Surrogate-model predictions

[ML-HSE06] α-quartz SiO2, F atom occupying an O site paired with Li on the Si site: complex binding energy with E_F at the valence band's top = 1.37 eV
[estimated r2SCAN] zinc-blende GaP, W_Ga + V_Ga complex in the -2 charge state: long-range migration barrier = 2.34 eV